Surrogate-model predictions

{"compound": "wurtzite AlN", "system": "Cd occupying one Al site and Y substituting for Al on neighbouring sites", "method": "ML-HSE06", "binding energy for all-neutral constituents [eV]": 0.08}
{"compound": "ZrSiO4", "space_group": "I41/amd", "system": "Cd in place of one Zr atom paired with a La_Zr substitution", "method": "estimated HSE06", "stabilization energy of the pair in Cd_Zr(0) + La_Zr(0) → Cd_Zr–La_Zr(0) [eV]": 0.51}
{"compound": "bulk 2H-WS2", "system": "complex of I on the S sublattice and Ta occupying one W site at nearest-neighbour separation", "method": "surrogate HSE06", "binding energy (positive if they attract) (I_S(+1) + Ta_W(-1) → I_S–Ta_W(0)) [eV]": 0.6}
{"compound": "β-Ga2O3", "space_group": "C2/m", "system": "substitutional Cd on the Ga site and substitutional Mo on the Ga site on neighbouring sites", "method": "ML-HSE06", "charge-conserving binding energy for Cd_Ga(-1) + Mo_Ga(0) → Cd_Ga–Mo_Ga(-1) [eV]": 0.06}
{"compound": "cubic Y2O3", "space_group": "Ia-3", "system": "Zn_Y-Mn_i pair", "method": "ML-predicted HSE06", "association energy for Zn_Y(0) + Mn_i(+3) → Zn_Y–Mn_i(+3) [eV]": 2.02}
{"compound": "cubic BN", "system": "1NN complex of the Mg_B substitutional defect with the Cl-on-N substitution", "method": "ML-predicted HSE06", "energy lowering upon pairing, Cl_N(0) + Mg_B(-1) → Cl_N–Mg_B(-1) [eV]": 1.01}
{"compound": "alpha-quartz SiO2", "system": "arsenic at a silicon site next to hafnium at a silicon site", "method": "surrogate HSE06", "binding energy associated with As_Si(-1) + Hf_Si(0) → As_Si–Hf_Si(-1) [eV]": 0.81}
{"compound": "monoclinic HfO2", "system": "one N atom in an interstitial position as a nearest neighbour of the Hf monovacancy", "method": "estimated HSE06", "neutral complex dissociation energy [eV]": 4.99}
{"compound": "rutile TiO2", "system": "substitutional Ca on the Ti site in the first coordination shell of Ga occupying one Ti site", "method": "estimated HSE06", "pair binding energy for a Fermi level at mid-gap [eV]": -0.07}
{"compound": "hexagonal La2O3", "system": "complex of a fluorine atom occupying an oxygen site and strontium replacing a lanthanum atom", "method": "ML-predicted HSE06", "pair binding energy (F_O(+1) + Sr_La(-1) → F_O–Sr_La(0)) [eV]": 0.27}
{"compound": "bixbyite In2O3", "space_group": "Ia-3", "system": "complex of a Si atom occupying an In site and a C atom at an interstitial site", "method": "estimated HSE06", "charge-neutral pair binding energy [eV]": 1.61}
{"compound": "2H-MoS2", "space_group": "P63/mmc", "system": "As on the S sublattice as a nearest neighbour of the Fe_Mo substitutional defect", "method": "ML-predicted HSE06", "pair binding energy for a Fermi level at the conduction band's bottom [eV]": -0.05}